Surrogate-model predictions for possibly hypothetical materials (not calculations).

| Formula | Symmetry | Method | E_form [eV per atom] |
|---|---|---|---|
| La4TaInSi4TeN7 | Cmm2, No. 35 | ML-DFT-r2SCAN | -1.27 |
| Sc3SiSn2 | Immm, No. 71 | ML-DFT-r2SCAN | -0.65 |
| platinum dibismuthide (PtBi2) | P-3m1, No. 164 | ML-DFT-r2SCAN | -0.23 |
| Y2ZnFe3 | Fmmm, No. 69 | ML-DFT-r2SCAN | 0.00 |
| SrP2S6 | C2/c | ML-r²SCAN+rVV10 | -0.76 |
| La2HfGa3CuGe4Pt3 | I4/mmm, No. 139 | ML-DFT-r2SCAN | -0.79 |
| TlInBr3 | P2_1/m, No. 11 | ML-r²SCAN+rVV10 | -0.90 |
| TiO2(H2AsO4)2·H2O | C2/c, No. 15 | ML-r²SCAN+rVV10 | -1.52 |